At the ML-r2SCAN level, Y2Si2O7(001) surface (space group P-1) shows an E_vac − E_VBM of 6.84 eV.

According to ML-r2SCAN+rVV10, amorphous Pb61S39 oxide (remark: a learned potential made the glass) has an elastic modulus of 32.3 GPa.

At the ML-HSE06 level, InEuCsSe2S2 (space group F-43m) shows an estimated band gap Eg of 0.05 eV.

According to ML-r2SCAN, RhSr2N2 (space group I4/mmm) has a formation energy from the elements of -0.62 eV/atom.

According to ML-r2SCAN, PdSn/α-Ga2O3(0001) has an interface energy of 1.46 J/m².

At the ML-r2SCAN+rVV10 level, LaCo2As3 (space group C2/c) shows an estimated band gap Eg of 0.00 eV.

At the ML-HSE06 level, TiSrMgS4 (space group P2_1/m) shows an electronic part of the relative permittivity (εel) of 4.77.

According to ML-HSE06 on a learned potential's paths, potassium vacancy hopping in KC6O3NF2Cl2 (space group P-1) (ion charge: 1, path: the easiest) has a migration barrier Em of 0.49 eV.